Estimates, from a fitted model

# ML-estimated band gap [eV]; ML-estimated energy of formation [eV atom⁻¹]; ML-estimated bulk modulus B [GPa]
HgBr0.98I0.02 is 2.62 -0.53 15.8
neodymium manganese nickel oxide (Nd₂MnNiO₆) is 1.47 -2.81 170
FePSSe1.96O0.04 is 1.41 -0.38 32.1
calcium lanthanum iridium oxide (Ca₀.₀₁La₃.₉₉Ir₃O₁₂) (R3̄) is 0.20 -2.46 157
Cd₂HgBeZnSe₅ (I4̄m2) is 1.62 -0.63 59
ZnTePbO₆ is 2.37 -1.24 142
Ti₂Fe₂SiO₈ is 1.74 -2.68 142
Rb₂SiSe₃ is 2.71 -1.17 15.9
KFeSiS₄ is 1.86 -1.01 24.0
barium lutetium aluminum telluride (Ba₂LuAlTe₅) (Cmc2₁) is 1.51 -1.49 32.8
magnesium zirconium silicide (Mg₁.₉₄Zr₀.₀₆Si) is 0.79 -0.23 56
rubidium silver lithium arsenide (Rb₂Ag₀.₇Li₀.₃As) is 1.11 -0.45 18.1
Cu2TeSeO7 (P21) is 2.55 -0.99 61
Ba3SnGe2O9 is 3.92 -2.63 103
Ba₃.₈₄Sr₀.₁₆InSbO₈ is 3.54 -2.64 104
Ba₁.₈Ca₂Cu₀.₂Bi₂O is 0.59 -1.60 42.6